Estimated by a model fitted to DFT

{"formula": "cubic Y2O3", "case": "S_O-O_i pair", "xc": "ML-predicted HSE06", "binding energy (positive if they attract) (S_O(0) + O_i(0) → S_O–O_i(0)) [eV]": 2.36}
{"formula": "alpha-quartz SiO2", "sg": "P3221", "case": "C on O's site next to Sr on Si's site", "xc": "estimated HSE06", "binding energy (positive if they attract) (C_O(0) + Sr_Si(-1) → C_O–Sr_Si(-1)) [eV]": 2.9}
{"formula": "monoclinic HfO2", "case": "nearest-neighbor pair of a Ti atom occupying a Hf site and Nb at a Hf site", "xc": "ML-predicted HSE06", "pair binding energy (Nb_Hf(-1) + Ti_Hf(-1) → Nb_Hf–Ti_Hf(-2)) [eV]": -0.17}
{"formula": "silicon", "case": "Ag on Si's site next to Pt on Si's site", "xc": "ML-HSE06", "energy released by the reaction Ag_Si(-1) + Pt_Si(0) → Ag_Si–Pt_Si(-1) [eV]": 1.72}
{"formula": "wurtzite ZnO", "case": "interstitial hydrogen beside scandium at a zinc site", "xc": "ML-predicted HSE06", "binding energy in the neutral charge state [eV]": -0.38}
{"formula": "β-Ga2O3", "sg": "C2/m", "case": "La_Ga-Mn_i complex", "xc": "ML-HSE06", "binding energy, neutral complex from neutral partners [eV]": 0.11}
{"formula": "wurtzite GaN", "sg": "P63mc", "case": "F on the N sublattice and a single C atom replacing Ga side by side", "xc": "estimated HSE06", "binding energy (positive if they attract) (between neutral defects) [eV]": 2.12}
{"formula": "HfZrO4", "sg": "Pc", "case": "Li on Zr's site next to Ti on Hf's site, an ordered alloy", "xc": "ML-HSE06", "binding energy of the -4 complex [eV]": -0.31}